Machine-learning estimates, not calculations

Im-3m Cr(100)/Cmce Ba2PdF6(100)
functional: surrogate r²SCAN+rVV10
remark: this method failed a lab check: work of separation
W_sep: 1.17 J m⁻²

P6/mmm ZrB2(10-11)/R-3m MgCN2(01-12)
functional: surrogate r²SCAN+rVV10
remark: this method failed a lab check: work of separation
W_sep: 0.82 J m⁻²

Cmcm FeAl6(001)/R-3m Ca2AsI(0001)
functional: surrogate r²SCAN+rVV10
remark: this method failed a lab check: work of separation
W_sep: 0.29 J m⁻²

Fm-3m TiN(100)/Fm-3m ErAs(100)
functional: surrogate r²SCAN+rVV10
W_sep: 1.24 J m⁻²

Pm-3m ZrRh3(110)/Pm-3m Sc3InN(110)
functional: surrogate r²SCAN+rVV10
W_sep: 3.94 J m⁻²

Fd-3m YRh2(110) on Pm-3m TmIn3(110)
functional: surrogate r²SCAN+rVV10
W_sep: 3.08 J m⁻²

R-3 NiTiO3(0001)/P63/mmc Li3P(10-10)
functional: surrogate r²SCAN+rVV10
W_sep: 1.69 J m⁻²

Fd-3m Ge(100)/Pnnm In4Se3(010)
functional: surrogate r²SCAN+rVV10
W_sep: 0.81 J m⁻²

R-3m MoB2(10-14)/Pm-3m CsCl(110)
functional: surrogate r²SCAN+rVV10
remark: this method failed a lab check: work of separation
W_sep: 0.6 J m⁻²

P63/mmc Re(10-10)/P-3m1 Ta2C(01-11)
functional: surrogate r²SCAN+rVV10
W_sep: 5.38 J m⁻²

Fm-3m Ag(111)/C2/c BiO2(11-1)
functional: surrogate r²SCAN+rVV10
remark: this method failed a lab check: work of separation
W_sep: 1.33 J m⁻²

Fd-3m YIr2(110)/Fd-3m HfW2(110)
functional: surrogate r²SCAN+rVV10
W_sep: 6.24 J m⁻²

Li(110)/rock salt-type TaN(110) interface
functional: surrogate r²SCAN+rVV10
remark: this method has passed no lab check, and failed one on pairs that react
W_sep: 2.53 J m⁻²

P63/mmc Tm(0001) on F-43m TaRuSb(110)
functional: surrogate r²SCAN+rVV10
remark: this method failed a lab check: work of separation
W_sep: 3.42 J m⁻²

C2/m Ga4GeO8(20-1) on R-3m Sb2Te3(0001)
functional: surrogate r²SCAN+rVV10
W_sep: 0.32 J m⁻²

Pm-3m NdB6(111)/P63/mmc Zr3Al3C5(0001)
functional: surrogate r²SCAN+rVV10
W_sep: 2.33 J m⁻²

P63/mmc Be(10-10) on Pnma PtSi(101)
functional: surrogate r²SCAN+rVV10
W_sep: 2.89 J m⁻²

I4/mcm Pt3Ge(112) on P-3m1 BaMg2Sb2(10-11)
functional: surrogate r²SCAN+rVV10
remark: this method failed a lab check: work of separation
W_sep: 1.88 J m⁻²

Pm-3m ZrRh3(100) on P21/c TaON(111)
functional: surrogate r²SCAN+rVV10
remark: this method failed a lab check: work of separation
W_sep: 2.62 J m⁻²

Pm-3m NbRh3(100)/P63/mmc Ti3AlC2(0001)
functional: surrogate r²SCAN+rVV10
W_sep: 5.65 J m⁻²

Pd(111)/ReB2(10−10) interface
functional: surrogate r²SCAN+rVV10
remark: this method has passed no lab check, and failed one on pairs that react
W_sep: 4.58 J m⁻²

P-6m2 WC(10-10)/Pnma Sb2Se3(101)
functional: surrogate r²SCAN+rVV10
remark: this method failed a lab check: work of separation
W_sep: 0.74 J m⁻²

Cmcm ZrSi(010) on P-6m2 WC(10-10)
functional: surrogate r²SCAN+rVV10
W_sep: 3.76 J m⁻²

C2/m CuAl(001)/Ima2 Sr2In2O5(100)
functional: surrogate r²SCAN+rVV10
remark: this method failed a lab check: work of separation
W_sep: 2.87 J m⁻²

P63/mmc Co(10-10) on F-43m AlP(110)
functional: surrogate r²SCAN+rVV10
remark: this method failed a lab check: work of separation
W_sep: 2.34 J m⁻²

Fm-3m CaS(100)/F-43m SiGe(110)
functional: surrogate r²SCAN+rVV10
W_sep: 0.53 J m⁻²

Pnma CoB(110)/P63/mmc Cd(10-11)
functional: surrogate r²SCAN+rVV10
W_sep: 2.62 J m⁻²

Pnnm CrB4(100)/P63/mmc NiAs(10-10)
functional: surrogate r²SCAN+rVV10
W_sep: 2.93 J m⁻²

P-3m1 CaMg2N2(0001)/P-3m1 Rb2PtC2(11-20)
functional: surrogate r²SCAN+rVV10
W_sep: 0.63 J m⁻²

R-3m TlBiTe2(0001)/P21/m PbTi3O7(101)
functional: surrogate r²SCAN+rVV10
W_sep: 0.36 J m⁻²

Cmcm HfTe5(010)/P4/mbm YB4(100)
functional: surrogate r²SCAN+rVV10
W_sep: 1.3 J m⁻²

I4/mmm Mn2Au(001)/I4/m Zr5Te4(100)
functional: surrogate r²SCAN+rVV10
W_sep: 1.47 J m⁻²